Task: estimate the ML-r2SCAN result for SnTa(PO4)3 (space group #161) (at 300 K).
Answer: isotopically pure lattice thermal conductivity 1.35 W/(m K)

Q: What does ML-r2SCAN give for Ba2Sr2ScAl2BiS10 (space group #9) (at 300 K)?
A: The isotopically pure lattice thermal conductivity is 0.78 W/(m K).

Q: What does ML-r2SCAN give for CaZn2As2 (space group #164)?
A: The mean lattice thermal conductivity with one isotope of each element at 300 K by the Boltzmann equation in r2SCAN is 5.1 W/(m K).

Q: What does ML-r²SCAN+U give for NbCoSbWO7 (space group #4) (at 300 K)?
A: The isotopically pure lattice thermal conductivity is 2.26 W/(m K).

Task: estimate the ML-r2SCAN result for SrCa2MgF8 (space group #2) (at 300 K).
Answer: isotopically pure lattice thermal conductivity 2.32 W/(m K)

Task: estimate the ML-r2SCAN result for Ca2SnS4 (space group Ama2).
Answer: mean lattice thermal conductivity with one isotope of each element at 300 K by the Boltzmann equation in r2SCAN 0.89 W/(m K)

Q: What does ML-r2SCAN give for Cu2BaSiS4 (space group #121) (at 300 K)?
A: The isotopically pure lattice thermal conductivity is 1.84 W/(m K).

Task: estimate the ML-r2SCAN result for CuFeAlO4 (space group P21).
Answer: mean lattice thermal conductivity with one isotope of each element at 300 K by the Boltzmann equation in r2SCAN 7.5 W/(m K)

Q: What does ML-r²SCAN+rVV10 give for AgInTeSe (space group #24)?
A: The mean lattice thermal conductivity with one isotope of each element at 300 K by the Boltzmann equation in r2SCAN is 0.69 W/(m K).

Q: What does ML-r²SCAN+U give for GdYCr2O8 (space group #119) (at 300 K)?
A: The isotopically pure lattice thermal conductivity is 6.5 W/(m K).

Q: What does ML-r2SCAN give for Ba3(BO3)Sb (space group #194) (at 300 K)?
A: The isotopically pure lattice thermal conductivity is 1.94 W/(m K).

Q: What does ML-r2SCAN give for Li2SeO4 (space group #148) (at 300 K)?
A: The isotopically pure lattice thermal conductivity is 4.3 W/(m K).

Task: estimate the ML-r²SCAN+rVV10 result for MgAl2Te4 (space group P4/nbm) (at 300 K).
Answer: isotopically pure lattice thermal conductivity 4.0 W/(m K)

Task: estimate the ML-r2SCAN result for Na22Ge4S9 (space group #1) (at 300 K).
Answer: isotopically pure lattice thermal conductivity 0.72 W/(m K)

Q: What does ML-r²SCAN+rVV10 give for Zn2Ga2Se5 (space group #164) (at 300 K)?
A: The isotopically pure lattice thermal conductivity is 3.22 W/(m K).

Q: What does ML-r2SCAN give for AlAsO4 (space group #147)?
A: The mean lattice thermal conductivity with one isotope of each element at 300 K by the Boltzmann equation in r2SCAN is 5.8 W/(m K).

Q: What does ML-r2SCAN give for LiAgO (space group I4/mmm)?
A: The mean lattice thermal conductivity with one isotope of each element at 300 K by the Boltzmann equation in r2SCAN is 5.5 W/(m K).

Q: What does ML-r²SCAN+rVV10 give for RbLaS2 (space group #166) (at 300 K)?
A: The isotopically pure lattice thermal conductivity is 3.6 W/(m K).

Q: What does ML-r2SCAN give for LaGa3O6 (space group #14) (temperature: 300)?
A: The mean lattice thermal conductivity with one isotope of each element at 300 K by the Boltzmann equation in r2SCAN is 2.35 W/(m K).

Task: estimate the ML-r²SCAN+rVV10 result for LaBi7S12 (space group #166).
Answer: mean lattice thermal conductivity with one isotope of each element at 300 K by the Boltzmann equation in r2SCAN 1.48 W/(m K)

Q: What does ML-r²SCAN+U give for MnSb2O4 (space group Pbcn) (at 300 K)?
A: The isotopically pure lattice thermal conductivity is 1.98 W/(m K).

Task: estimate the ML-r²SCAN+U result for Na2Zn4BiRuF16 (space group #68) (at 300 K).
Answer: isotopically pure lattice thermal conductivity 1.66 W/(m K)

Q: What does ML-r²SCAN+rVV10 give for CdInAg2BiS5 (space group #15)?
A: The mean lattice thermal conductivity with one isotope of each element at 300 K by the Boltzmann equation in r2SCAN is 0.71 W/(m K).

Task: estimate the ML-r²SCAN+U result for In2FePaO7 (space group #74) (at 300 K).
Answer: isotopically pure lattice thermal conductivity 2.43 W/(m K)